| compound | space group | system | theory | remark | result |
|---|---|---|---|---|---|
| Gd8S7Mo5O48 | P1 | - | ML-DFT (r2SCAN) | - | predicted band gap 3.61 eV |
| LaNbO4 | P3121 | - | ML-DFT (r2SCAN) | - | hole mass 4.0 m_e |
| c-BN | - | paired B-on-N and N-on-B antisites, charge: 0 | ML-DFT (r2SCAN) | - | energy to exchange two nearby atoms 11.60 eV |
| Rh2Si/AlN(10-10) Schottky junction | - | - | ML-DFT (r2SCAN) | - | interface energy 2.21 J/m² |
| TlScSiS4 | P1 | - | ML-r²SCAN+rVV10 | - | predicted band gap 2.32 eV |
| ordered PtGe0.25Si0.75 | Pm | - | ML-DFT (r2SCAN) | - | formation energy -0.63 eV per atom |
| Cmcm Zr3AlN(001) on R-3 MnTiO3(01-12) | - | - | ML-r²SCAN+rVV10 with HSE06 band edges | this method failed a lab check | electron barrier 0.82 eV |
| Ca3Mg42BeFe3Si7 | P2_1/c | - | ML-DFT-PBEsol | - | predicted band gap 0.00 eV |
| RhTe2 contact to ML ZrNCl | - | - | ML-r²SCAN+rVV10 with HSE06 band edges | this method failed a lab check | electron barrier 0.50 eV |
| RuAl(110) on PbWO4(101) (scheelite structure) | - | - | ML-r²SCAN+rVV10 with HSE06 band edges | - | electron barrier 1.83 eV |
| melt-quenched amorphous Al35.3Hf7.7O34.2N22.8 | - | - | ML-r²SCAN+rVV10 | a learned potential made the glass | Young's modulus 181 GPa |
| LiBa2ReO6 | Fm-3m | - | ML-DFT (r2SCAN) | - | hole mass 2.85 m_e |
| ScHf2N2 | P-3m1 | - | ML-r²SCAN+rVV10 | - | predicted band gap 0.00 eV |
| TaS2 contact to ML MoS2 | - | - | ML-r²SCAN+rVV10 | - | unrelaxed work of separation 0.32 J/m² |
| (001)-oriented UBr3Cl surface | C2/m | - | ML-r²SCAN+rVV10 | - | ionization potential 6.46 eV |
| CsAg3Se2 | C2/m | - | ML-r²SCAN+rVV10 | - | formation energy -0.52 eV per atom |
| GaPSe3 | C2/m | antisite Se on the P sublattice | ML-r²SCAN+rVV10 with HSE06 band edges | further charges may be stable | transition level above valence band (0/-1) 0.69 eV |
| As2O3 | P4_2/n | substitutional N on the O site, in the growth environment that most promotes this defect | ML-r²SCAN with HSE06 band edges | further charges may be stable | formation energy with Fermi level in mid gap 2.36 eV |
| melt-quenched amorphous Al-Mg-O (cation ratio Al:Mg = 81:19) | - | - | ML-r²SCAN+rVV10 | a learned potential made the glass | Young's modulus 148 GPa |
| B13H16N2S | P-1 | - | ML-r²SCAN+rVV10 | - | hole mass 11.2 m_e |
| HgGa2Te4 | I4/m | temperature: 300 | ML-r²SCAN+rVV10 | - | mean lattice thermal conductivity with one isotope of each element at 300 K by the Boltzmann equation in r2SCAN 1.68 W/(m K) |
| Ir | Fm-3m | isolated V impurity | ML-DFT (r2SCAN) | - | heat of solution from its element -2.01 eV |
| LiRhSiO4 | Pnma | paired Li-on-Si and Si-on-Li antisites, charge: 0 | ML-DFT (r2SCAN) | - | energy to exchange two nearby atoms 3.23 eV |
| Fd-3m LaRh2(111) on P41212 MgAs4(100) | - | - | ML-r²SCAN+rVV10 with HSE06 band edges | this method failed a lab check | electron barrier 0.66 eV |